| Compound | Space group | Case | Functional | Workfunction [eV] |
|---|---|---|---|---|
| Ta2Si | Pnma | (112) surface | ML-LDA | 4.54 |
| (30-31) BaEr<sub>2</sub>Ni<sub>2</sub>Pb<sub>3</sub>Au<sub>6</sub> surface | P6/mmm, hexagonal | - | ML-r2SCAN | 3.74 |
| (100) UCo<sub>2</sub>Ga surface | P2<sub>1</sub>/m, monoclinic | - | ML-r2SCAN | 3.87 |
| Sc5S7 | C2/m | (10-1) surface | ML-r²SCAN+rVV10 | 4.00 |